Surrogate-model predictions

P63mc CdSe(0001)B on F-43m InP(111)B | ML-predicted r2SCAN+rVV10 | interface separation energy 1.1 J m⁻²
TbHg(111) [Pm-3m] on top of TiSe2(0001) [P-3m1] | ML-predicted r2SCAN+rVV10 | interface separation energy 1.9 J m⁻²
Al(111) on top of CrB-type YSi(111) | ML-predicted r2SCAN+rVV10 (remark: this method has passed no lab check, and failed one on pairs that react) | work of interfacial separation per unit area 1.7 J m⁻²
P63/mmc BaAgP(10-10) on Fm-3m KBr(100) | ML-predicted r2SCAN+rVV10 | interface separation energy 0.4 J m⁻²
PdGe(111) [Pnma] on top of Tm(10-10) [P63/mmc] | ML-predicted r2SCAN+rVV10 | interface separation energy 3.4 J m⁻²
Pm-3m NiAl(110) on P63/mmc AgAlO2(10-10) | ML-predicted r2SCAN+rVV10 (remark: this method failed a lab check: work of separation) | interface separation energy 1.7 J m⁻²
Ta2Se(001) [P4/nmm] on top of HfZrO4(110) [P-1] [baddeleyite (110)] | ML-predicted r2SCAN+rVV10 (remark: this method failed a lab check: work of separation) | interface separation energy 0.5 J m⁻²
P42/mnm TaO2(101) on Pnma CaH2(011) | ML-predicted r2SCAN+rVV10 (remark: this method failed a lab check: work of separation) | interface separation energy 1.6 J m⁻²
Fm-3m Ir(100) on Fm-3m Ir2P(110) | ML-predicted r2SCAN+rVV10 | interface separation energy 5 J m⁻²
AlF3(10-14) [R-3c] on top of CuBr(110) [F-43m] | ML-predicted r2SCAN+rVV10 | interface separation energy 0.3 J m⁻²
LuRh2(110) [Fd-3m] on top of NaBr(110) [Fm-3m] | ML-predicted r2SCAN+rVV10 (remark: this method failed a lab check: work of separation) | interface separation energy 0.8 J m⁻²
P42/mnm TaO2(100) on C2/c SrAl4O7(110) | ML-predicted r2SCAN+rVV10 (remark: this method failed a lab check: work of separation) | interface separation energy 2.2 J m⁻²